Properties predicted by machine learning for materials that may not exist:

ML-r²SCAN+rVV10 gives Co (0001)/4H-type SiC (11$\bar{2}$0) (remark: this method failed a lab check) an interfacial work of separation of 3.2 J/m².

ML-DD-RSH-CAM gives a H interstitial ($\mathrm{H_{i}}$) in Au$_{2}$MgO$_{4}$ (space group No. 88) (remark: further charges may be stable) a trap level E$_{t}$ − E$_{v}$ (1+/0) of 2.7 eV.